Crystal	Space group	Functional	Bulk resistivity at room temperature [μΩ-cm]
LaYTi6Co3Ni13	Pmmm	ML-r2SCAN	43.5